Approximate values from a learned model for real and hypothetical materials (not simulated directly):

Calculations on Cd0.9375Mg0.0625S/InP0.6875Sb0.3125 on GaSb(001) with ML-HSE06 + SOC (remark: this method failed a lab check) yield a conduction-band edge of the second layer above that of the first layer of -0.05 eV. Calculations on the junction between Cd0.625Mg0.375S and Si0.96875Sn0.03125, (001) orientation, at the in-plane lattice constant of GaAs with ML-HSE06 + SOC (remark: this method failed a lab check) yield a conduction-band edge of the second layer above that of the first layer of -0.17 eV. With ML-HSE06 + SOC, we obtain for the junction between AlAs0.9375Sb0.0625 and GaAs0.75Sb0.25, (110) orientation, at the in-plane lattice constant of AlAs0.9375P0.0625 (remark: this method failed a lab check) a conduction-band edge of the second layer above that of the first layer of 0.06 eV. Calculations on the junction between InAs and Cd0.8125Mg0.1875Se, (001) orientation, at the in-plane lattice constant of InP with ML-HSE06 + SOC (remark: this method failed a lab check) yield a conduction-band edge of the second layer above that of the first layer of 0.35 eV. With ML-HSE06 + SOC, we obtain for In0.5Al0.5As0.875P0.125/In0.875Al0.125P on InP(001) (remark: this method failed a lab check) a conduction-band edge of the second layer above that of the first layer of -0.11 eV. With ML-HSE06 + SOC, we obtain for the junction between Cd0.6875Mg0.3125Te and ZnTe, (001) orientation, at the in-plane lattice constant of CdTe (remark: this method failed a lab check) a conduction-band edge of the second layer above that of the first layer of 0.11 eV. Calculations on the junction between InAs0.5625P0.4375 and In0.1875Al0.8125As0.3125Sb0.6875, (001) orientation, at the in-plane lattice constant of In0.375Ga0.625As with ML-HSE06 + SOC (remark: this method failed a lab check) yield a conduction-band edge of the second layer above that of the first layer of 0.77 eV. With ML-HSE06 + SOC, we obtain for the junction between GaAs0.0625Sb0.9375 and Al0.75Ga0.25As0.0625Sb0.9375, (001) orientation, at the in-plane lattice constant of InP (remark: this method failed a lab check) a conduction-band edge of the second layer above that of the first layer of 0.02 eV. With ML-HSE06 + SOC, we obtain for Hg0.5Zn0.5Se/In0.25Ga0.75P0.5Sb0.5 on Si(001) (remark: this method failed a lab check) a conduction-band edge of the second layer above that of the first layer of 0.83 eV. Calculations on the junction between In0.3125Al0.3125Ga0.375As0.5Sb0.5 and AlAs0.5625P0.4375, (001) orientation, at the in-plane lattice constant of In0.875Ga0.125P with ML-HSE06 + SOC (remark: this method failed a lab check) yield a conduction-band edge of the second layer above that of the first layer of -0.30 eV. With ML-HSE06 + SOC, we obtain for the junction between Hg0.5Mg0.5Te and In0.875Al0.125Sb, (110) orientation, at the in-plane lattice constant of InSb (remark: this method failed a lab check) a conduction-band edge of the second layer above that of the first layer of -0.24 eV. With ML-HSE06 + SOC, we obtain for InAs/Al0.6875Ga0.3125Sb on In0.375Al0.625As(001) (remark: this method failed a lab check) a conduction-band edge of the second layer above that of the first layer of 0.98 eV.